Estimated by a model fitted to DFT

With ML-r²SCAN+rVV10, we obtain for Nb(110) on a Mg$_{2}$Si(110) substrate (remark: this method failed a lab check: work of separation) a work of interfacial separation of 2.99 J/m^2.
With ML-r²SCAN+rVV10, we obtain for ZrTe(10$\bar{1}$1) on a cubic La(110) substrate a work of interfacial separation of 2.23 J/m^2.